Estimates, from a fitted model

Each compound, then its ML-estimated bulk modulus [gigapascals]
InGaSe: 41.3
BaLi2Eu2Ge3O11: 92
Ca4Ag0.948Mg0.92Cd0.08: 27.1
TlSeF5: 15.9
CaFe(GeO3)2: 108
Cs3GaH6: 11.4
TmPdAs: 117
Fe7Si3: 190
K2SF6: 19.1
Y0.95Ho0.05ZnO3: 155
Cu7MnN4: 133
Sr0.03Y0.97H1.9: 80
Ni5P2: 196
K0.98Cr0.02Ta4C4: 165
Ca2BeGe2: 58
F2: 4.01